Formula & Space group & System & Functional & Remark & Result \\
\hline
Cs₂LiVSe₄ & #5 & (001) facet & ML-r2SCAN+rVV10 & - & ionization potential 4.46 eV \\
Mg₄Ga₂Si₂GeIr & #127 & - & ML-r²SCAN & - & free-carrier plasma frequency 4.43 eV \\
Mg₁₅ZrSi₄Ru & #34 & - & ML-r²SCAN & - & formation energy per atom -0.11 eV atom⁻¹ \\
cubic CdTe(110) grown on tetragonal InGaSb₂(100) [zincblende (110)] & - & - & ML-r2SCAN+rVV10 with HSE06 band edges & - & barrier height for holes going from CdTe to InGaSb₂ -0.90 eV \\
PtGeSeS₂ & #12 & (110) facet & ML-r2SCAN+rVV10 & - & ionization potential 5.94 eV \\
Zr9Ta6V4Co8 & Pmn21 & - & ML-r²SCAN & without LO-TO splitting & highest optical phonon frequency at Γ 310 cm-1 \\
Mo host with Os solute at T = 400 K & - & - & ML-r²SCAN & - & Gibbs free energy of grain boundary segregation -0.95 eV \\
V2Ga5 on AlN(000-1) & - & - & ML-r2SCAN with HSE06 band edges & this method failed a lab check & n-type SBH 2.18 eV \\
Ge–In₀.₃₁₂₅Al₀.₂₅Ga₀.₄₃₇₅As₀.₃₁₂₅Sb₀.₆₈₇₅ heterointerface (substrate: GaSb(110)) & - & - & ML-HSE06 with spin–orbit coupling & this method failed a lab check & barrier height for electrons going from Ge to In₀.₃₁₂₅Al₀.₂₅Ga₀.₄₃₇₅As₀.₃₁₂₅Sb₀.₆₈₇₅ 0.88 eV \\
Tb2Au2Sn & C2/c & neutral Tb vacancy, Tb-rich & ML-r²SCAN & - & E_form 2.77 eV \\
Ca₃LaTe₄ & #221 & neutral tellurium-site vacancy, at the Te-rich extreme & ML-r2SCAN+rVV10 & - & E_form 4.60 eV \\
BaBi₂O₄ & #62 & at a temperature of 300 K & ML-r²SCAN & - & isotopically pure lattice thermal conductivity 2.04 W/(m K) \\